ML estimates (not calculations):

formula, symmetry, case, method, remark, result
Ti2W7N10(001) slab, P4/mmm, -, ML-r2SCAN, -, work function 3.92 eV
amorphous La0.38Al0.35Si0.19Hf0.08O0.69N0.63, -, -, ML-r2SCAN+rVV10, a learned potential made the glass, density ρ 5.19 g/cm3
Cs2Li3I5, C2/m, -, ML-r2SCAN+rVV10, -, conduction-band effective mass 0.40 m_0
BaCu3InS4, Ama2, -, ML-r2SCAN, -, formation energy from the elements -0.90 eV/atom
Zr5Sb3(11-20) slab, P63/mcm, -, ML-r2SCAN, -, work function 3.98 eV
amorphous Ge60Se21S19 (at.%), -, -, ML-r2SCAN+rVV10, a learned potential made the glass, per-atom formation energy -0.06 eV/atom
"amorphous Bi2O3–Ta2O5–HfO2–ZnO (58.1 mol% Bi2O3, 12.8 mol% Ta2O5, 15.4 mol% HfO2, 13.7 mol% ZnO)", -, -, ML-r2SCAN+rVV10, a learned potential made the glass, density ρ 8.49 g/cm3
"amorphous Al2O3–MgO (90.5 mol% Al2O3, 9.5 mol% MgO)", -, -, ML-r2SCAN, a learned potential made the glass, predicted band gap including tail states 4.05 eV
Ti6BeAl33P33, R-3m, -, "ML-r2SCAN, quasi-harmonic to first order", -, r2SCAN-calculated average linear thermal expansivity at T = 300 K 5.6 ppm/°C
Pm-3m ErMg(100) on Pc Ag2ZnSiS4(010), -, -, ML-r2SCAN+rVV10 with HSE06 band edges, this method failed a lab check; 4f levels left out, Schottky barrier height for electrons 0.88 eV
GePdF6, R-3, -, ML-r2SCAN, -, K_0 38.8 GPa
MnAl2Se2S2, C2, -, ML-r2SCAN, -, effective mass (holes) 3.4 m_0
KFe2MoSe3S2, P-1, -, ML-r2SCAN and HSE06, -, clamped-ion dielectric permittivity ε(∞) 7.56
MnAl2Ge, Pmma, (001) surface, ML-RPBE, -, E_ads(H) from RPBE -0.04 eV
ZrWO4, P2/c, -, "ML-r2SCAN+U, with HSE06's ε∞", -, static dielectric constant 21.2
ordered Sr0.5Ca0.5CO3, Pca21, -, ML-r2SCAN, -, conduction-band effective mass 1.36 m_0
Sc4SnTe2S, P2/m, -, ML-r2SCAN+rVV10, -, shear modulus 45.0 GPa
amorphous Si0.56Y0.36La0.08O1.21N0.38, -, -, an ML model of a learned potential, -, density ρ 4.00 g/cm3
CsBa4Si5(110) slab, Cmcm, -, ML-r2SCAN, -, work function 1.88 eV
ordered Cs0.25Na0.75YZnSe2.25S0.75, Cmcm, -, ML-HSE06, -, predicted bandgap 2.62 eV
In, Fm-3m, dilute Sr solute, ML-r2SCAN, -, solution energy relative to the elemental solute -1.37 eV
La28Ga11Ni, P63/mcm, -, ML-r2SCAN, -, predicted bandgap 0.00 eV
Ir2W3O12, Cmm2, -, ML-HSE06, -, predicted bandgap 1.03 eV
LaSrAu, R32, -, ML-r2SCAN, -, predicted bandgap 0.00 eV